Machine-learning estimates, not calculations

Crystal & Space group & Case & Theory & Remark & Result \\
\hline
m-HfO2 & - & Fe_i-Li_i complex & ML-predicted HSE06 & shallow levels aren't counted & energy of the +2/+1 transition above the valence band top 3.31 eV \\
alpha-quartz SiO2 & - & zirconium at a silicon site beside a phosphorus atom occupying an oxygen site & estimated HSE06 & shallow levels aren't counted & transition level above valence band (+1/0) 3.22 eV \\
α-Al2O3 & - & one Sn atom in place of a host Al atom directly beside the Se-on-O substitution & ML-predicted HSE06 & shallow levels aren't counted & transition level above valence band (+3/+2) 0.87 eV \\
4H-SiC & - & F on C's site next to Pt on Si's site & ML-predicted HSE06 & - & neutral binding energy 4.45 eV \\
wurtzite GaN & P63mc & nearest-neighbor pair of tantalum replacing a gallium atom and a strontium atom occupying a gallium site & surrogate HSE06 & - & binding energy when E_F lies at the valence band's top 0.27 eV \\
β-Ga2O3 & - & 1NN complex of Sc at a site normally held by Ga with Li on the Ga sublattice & surrogate HSE06 & shallow levels aren't counted & ε(+1/0) referenced to the valence band edge 1.03 eV \\
rhombohedral LaAlO3 & - & Sn occupying one La site with the Al-on-O substitution as its nearest neighbour & ML-predicted HSE06 & - & binding energy of the neutral pair 2.65 eV \\
2H-WSe2 & P63/mmc & complex of Cl replacing a Se atom and a Fe atom at an interstitial site & ML-estimated HSE06 & - & energy lowering upon pairing, Cl_Se(0) + Fe_i(0) → Cl_Se–Fe_i(0) 0.36 eV \\
zinc-blende InP & - & C on P's site next to interstitial Li & ML-predicted HSE06 & - & binding energy at E_F = the valence band's top 0.41 eV \\
tetragonal ZrO2 & - & Co interstitial, q = +1 & estimated r2SCAN & - & migration enthalpy 1.55 eV \\
diamond cubic Si & Fd-3m & vanadium (V, which isn't a vacancy) on Si's site next to interstitial Fe & surrogate HSE06 & - & binding energy (positive if they attract) (between neutral defects) 0.78 eV \\
bixbyite Y2O3 & - & Sn_Y substitutional defect and the Cu-on-Y substitution side by side & surrogate HSE06 & shallow levels aren't counted & charge transition level (+1/0) below the conduction band minimum 4.33 eV \\
cubic BAs & F-43m & 1NN complex of the Fe_B substitutional defect with substitutional O on the As site & ML-estimated HSE06 & - & binding energy of the complex formed via Fe_B(+1) + O_As(0) → Fe_B–O_As(+1) 1.4 eV \\
bulk hexagonal BN & - & 1NN complex of Ti at a site normally held by B with a single P atom replacing B & surrogate HSE06 & shallow levels aren't counted & transition level below conduction band (-1/-2) 0.22 eV \\
beta-Si3N4 & - & 1NN complex of the Lu-on-Si substitution with the Li_i defect & surrogate HSE06 & - & binding energy of the neutral pair 5.33 eV \\
hexagonal La2O3 & - & first-neighbour pair formed by substitutional Li on the La site and an interstitial Ni atom & ML-HSE06 & - & fixed-charge binding energy for Li_La(-1) + Ni_i(+2) → Li_La–Ni_i(+1) 1.96 eV \\